hexagonal Ru(0001)/rhombohedral B₆P(101̄1) interface, lattice match 3
functional: ML-r2SCAN+rVV10 with HSE06 band edges
remark: this method failed a lab check
Schottky barrier height for holes: 1.7 eV